crystal	space group	functional	minimum unscreened plasma energy over polarizations [eV]
Hf4AsC3	R-3m	ML-r²SCAN	2.07
CaLaMg4Zn2	Amm2	ML-r²SCAN	2.78
Sr8Tl2Cd	Immm	ML-r²SCAN	1.36
HoZr3InGePd	P3m1	ML-r²SCAN	1.83
SrMg6Al2	P4/mmm	ML-r²SCAN	5.15
Zr3CN	Cmcm	ML-r²SCAN	2.74
La2Rh2Bi	P4/mbm	ML-r²SCAN	3.13
Pr2Pd4SnCr3	P-4m2	ML-r²SCAN	1.83
Fe4CuPt3	P4/mmm	ML-r²SCAN	5.76
Yb9DyZr3In5C5	Amm2	ML-r²SCAN	0.90
YPdSb2	Immm	ML-r²SCAN	2.69
Mo3Ge2Si4	Fmmm	ML-r²SCAN	1.98
Ti7In5Ni6Ru14	Cmcm	ML-r²SCAN	1.88
Mo5V4Au	P4/mmm	ML-r²SCAN	3.21
La6V5S	Cmmm	ML-r2SCAN+rVV10	1.51
Zr5FePd3	P63/mcm	ML-r²SCAN	2.26
SrGeAs	P21/m	ML-r2SCAN+rVV10	1.93
Zr2Pt9Ge	P4/mmm	ML-r²SCAN	1.72
ordered Mg0.25Cd0.75Pd3	Im-3m	ML-r²SCAN	5.12
SrPd2P2	P4/mmm	ML-r²SCAN	4.29
Zr2FePt	P4/mmm	ML-r²SCAN	3.92
Pd3B	Cmcm	ML-r²SCAN	5.17
YNiTe2	P2/m	ML-r2SCAN+rVV10	1.64
Mg2Ni3Si2	R3m	ML-r²SCAN	4.17
La3ZnCdIn15Sn12	R-3m	ML-r²SCAN	3.21
NdSnSb	P63mc	ML-r²SCAN	1.49
La3YGa6Rh8	C2/m	ML-r²SCAN	2.33
InNiRuP2	I-4m2	ML-r²SCAN	3.45
Ba6PdPt5	Cmmm	ML-r²SCAN	1.83
Ti4NS5	C2/m	ML-r²SCAN	1.16
ScMg3Ir4	P4/mmm	ML-r²SCAN	6.94
LuNi5Sb	P4/mmm	ML-r²SCAN	2.36